- orthorhombic SrRbBr3 (space group Cmcm, orthorhombic), (111)-oriented surface: ML-r2SCAN+D4 ionisation energy 6.5 eV
- monoclinic GeOsS (space group P2_1/c, monoclinic), (101)-oriented surface: ML-r²SCAN ionisation energy 4.9 eV
- orthorhombic Cd2TbCs4H11 (space group Pnma, orthorhombic), (100)-oriented surface: ML-r²SCAN (remark: 4f levels left out) ionisation energy 4.4 eV
- rhombohedral BiPb2TlO4 (space group R-3m, rhombohedral), (0001)-oriented surface: ML-r2SCAN+rVV10 ionisation energy 4.6 eV
- tetragonal SnBi12O20 (space group I-4, tetragonal), (130)-oriented surface: ML-r²SCAN ionisation energy 5.1 eV
- CaMnSiS4 (space group Ama2), (110) surface: ML-r2SCAN+rVV10 ionisation energy 5.9 eV
- tetragonal BeSiN2 (space group I-42d, tetragonal), (110)-oriented surface: ML-r2SCAN+rVV10 ionisation energy 6.4 eV
- Ba3ZrO5 (space group I4/mcm), (100) surface: ML-r²SCAN ionisation energy 2.6 eV
- rhombohedral UTh2YLaO10 (space group R-3m, rhombohedral), (01-15)-oriented surface: ML-r²SCAN ionisation energy 6.1 eV
- tetragonal KPN2 (space group I-42d, tetragonal), (110)-oriented surface: ML-r²SCAN ionisation energy 4.3 eV
- TaBr2 (space group P-1), (100) surface: ML-r2SCAN+rVV10 ionisation energy 4.8 eV
- monoclinic SiC4H8Br4 (space group P2_1/m, monoclinic), (10-1)-oriented surface: ML-r²SCAN ionisation energy 6.5 eV
- Sr7Gd2V7P7O45 (space group P21/c), (10-2) surface: ML-r²SCAN ionisation energy 6.6 eV
- orthorhombic MoLi3N3 (space group Cmc2_1, orthorhombic), (530)-oriented surface: ML-r²SCAN ionisation energy 4.4 eV
- orthorhombic SnGa2Se4 (space group Cccm, orthorhombic), (131)-oriented surface: ML-r2SCAN+rVV10 ionisation energy 5.9 eV
- orthorhombic HgSe (space group Cmcm, orthorhombic), (011)-oriented surface: ML-r²SCAN ionisation energy 5.7 eV